formula  symmetry  functional  spin splitting of the valence band [meV]
monoclinic MnSbS2Br  C2/m, #12  ML-r2SCAN + spin-orbit coupling  0.0
PuAsIr3O4F13  Cmce  ML-r2SCAN + spin-orbit coupling  0.0
tetragonal ThI2Br2O12  P42/n, #86  ML-r2SCAN + spin-orbit coupling  0.0
rhombohedral Cs4SrCl6  R-3c, #167  ML-r2SCAN + spin-orbit coupling  0.0
monoclinic Ba2Bi2Sn4O13  C2/c, #15  ML-r2SCAN + spin-orbit coupling  0.0
cubic In2Cr3O12  P213, #198  ML-r2SCAN + spin-orbit coupling  0.0
orthorhombic rubidium magnesium triiodide (RbMgI3)  Cmcm, #63  ML-r2SCAN + spin-orbit coupling  0.0
cubic PbSn3Br8  Pm-3m, #221  ML-r2SCAN + spin-orbit coupling  0.0
monoclinic HgInAlTe4  P21, #4  ML-r2SCAN + spin-orbit coupling  0.3
orthorhombic Li2BaCrN3  Pbca, #61  ML-r2SCAN + spin-orbit coupling  0.0
Rb4ThO4  C2/m  ML-r2SCAN + spin-orbit coupling  0.0
monoclinic Sr3Si2P4  C2/c, #15  ML-r2SCAN + spin-orbit coupling  0.0